compound, method, result
junction between InP and In0.25Al0.625Ga0.125As (substrate: GaP(110)), ML-HSE06 + spin-orbit coupling, estimated band gap of InP 0.92 eV
AlSb/Al0.75Ga0.25P on Al0.75Ga0.25As(110), ML-HSE06 + spin-orbit coupling, estimated band gap of AlSb 0.474 eV